Values estimated by a neural network (not first-principles results)

Within ML-r2SCAN meta-GGA, C₂H₁₀MoN₂O₁₀S₂ (No. 15) is found to have a predicted VBM–CBM gap of 3.30 eV. CrRu₄Al₃ intermetallic (No. 123) was studied in ML-r2SCAN meta-GGA, where its predicted VBM–CBM gap equals 0.00 eV.